# Values estimated by a neural network for materials that may not exist (not first-principles results)

With ML-r2SCAN+D4, we obtain for YTe<sub>4</sub>Cl (space group Cmmm, No. 65) an estimated E<sub>gap</sub> of 0.00 eV.

Calculations on promethium(III) oxide (space group P6<sub>3</sub>mc, No. 186) with ML-r2SCAN+rVV10 yield an isotopically pure average lattice thermal conductivity at room temperature (r2SCAN, BTE) of 6.8 W m-1 K-1.